Q: What does ML-r²SCAN+rVV10 give for a-As19Sb17Te32Se32 (remark: a learned potential made the glass)?
A: The Young's modulus of elasticity is 18.5 GPa.